Machine-learning estimates, not calculations

When TaN(11-20) [P-62m] covered by cubic TaIr3(111) is calculated with estimated r2SCAN+rVV10, the separation work is 3.04 J/m^2.

When TaN(10-10) [P-62m] covered by CrB-type TaB(111) is calculated with estimated r2SCAN+rVV10, the separation work is 4.4 J/m^2.